{"formula": "amorphous Zn35In35Ga30 oxide", "xc": "ML-r²SCAN+rVV10", "remark": "a learned potential made the glass", "formation energy per atom [eV atom⁻¹]": -1.77}
{"formula": "Ag", "sg": "Fm3̄m", "case": "dilute Si solute", "xc": "ML-DFT-r2SCAN", "solution enthalpy referenced to the pure solute element [eV]": 0.88}
{"formula": "Zn4InAsTe4", "sg": "P1", "xc": "ML-r²SCAN+rVV10", "ΔE_f [eV atom⁻¹]": -0.49}
{"formula": "Hf₄B₃C₂ (110) surface", "sg": "Cmcm", "xc": "ML-DFT-r2SCAN", "surface formation energy [J m-2]": 2.84}
{"formula": "W(110)/scheelite-structured PbWO₄(001) interface", "xc": "ML-r²SCAN+rVV10", "remark": "this method failed a lab check", "interfacial work of separation [J m-2]": 1.45}
{"formula": "amorphous As₂₇In₂₃Se₅₀", "xc": "ML-r²SCAN+rVV10", "remark": "a learned potential made the glass", "Young's modulus E [GPa]": 27.2}
{"formula": "BaTiO₃/BaHf₀.₂₅Ti₀.₇₅O₃ heterojunction, strained to KNbO₃ (001)", "xc": "an ML model of a dielectric-dependent hybrid + spin-orbit coupling", "remark": "this method failed a lab check", "CBM of BaHf₀.₂₅Ti₀.₇₅O₃ relative to BaTiO₃ [eV]": -0.04}
{"formula": "Zn(0001)/scheelite-structured HfGeO₄(001) interface", "xc": "ML-r²SCAN+rVV10 with HSE06 band edges", "n-type Schottky barrier height [eV]": 1.32}
{"formula": "La₂Ga₄BrClO₈", "sg": "P1̄", "xc": "ML-r²SCAN+rVV10", "isotropic average of the lattice thermal conductivity tensor at 300 K without isotopic disorder (phonon Boltzmann equation, r2SCAN meta-GGA) [W/mK]": 2.25}
{"formula": "Tl2CaCl4", "sg": "P4/mmm", "xc": "ML-r²SCAN+rVV10", "predicted band gap E_g [eV]": 3.60}
{"formula": "SrP₄PdAu", "sg": "Cmmm", "xc": "ML-DFT-r2SCAN", "ΔE_f [eV atom⁻¹]": -0.57}
{"formula": "W₂In intermetallic", "sg": "P4₂/mnm", "case": "(001) surface", "xc": "ML-DFT-r2SCAN", "surface formation energy [J m-2]": 1.29}
{"formula": "CsCl", "sg": "Pm-3m", "xc": "ML-r²SCAN+rVV10", "remark": "without LO-TO splitting", "top zone-centre optical mode [cm⁻¹]": 119}
{"formula": "amorphous As48Ga15S32Se5", "xc": "ML-DFT-r2SCAN", "remark": "a learned potential made the glass", "static relative permittivity ε_r": 13.2}
{"formula": "CaIr₂In₅ intermetallic", "sg": "Immm", "case": "(001) surface", "xc": "ML-RPBE", "DFT-RPBE H₂O adsorption energy [eV]": -0.42}
{"formula": "monolayer ZrS3 on In(001)", "xc": "ML-r²SCAN+rVV10", "work of adhesion W_adh for rigid separation [J m-2]": 0.38}